Neural-network predictions for real and hypothetical materials

At the ML-DFT (r2SCAN) level, Ca₂GaAgF₈ [I4/mmm] shows a mean lattice thermal conductivity with one isotope of each element at 300 K by the Boltzmann equation in r2SCAN of 2.3 W/(m K).
According to ML-r2SCAN with HSE06 band edges, the Ru–c-BN(001) interface (remark: this method failed a lab check) has an electron barrier of 3.6 eV.
At the ML-hybrid DFT (HSE06) level, KRbBeCdF₆ [P2₁] shows an estimated band gap of 7.0 eV.
According to ML-hybrid DFT (HSE06), Ti on Hf's site in RbHfF5 [Cmce] (remark: further charges may be stable) has a transition level above valence band (+1/0) of 1.6 eV.